Machine-learning estimates, not calculations

SiC in F-43m, vacancy-assisted Hf on C sites (with V_C) [-1], 3C
functional: estimated HSE06
energy barrier for diffusion (excluding formation): 4.92 eV

ZnTe in F-43m, vacancy-mediated arsenic diffusion, zinc-blende, on Te's site, paired with a vacancy of Te, charge +3
functional: ML-r2SCAN
hopping barrier for long-range diffusion: 1.32 eV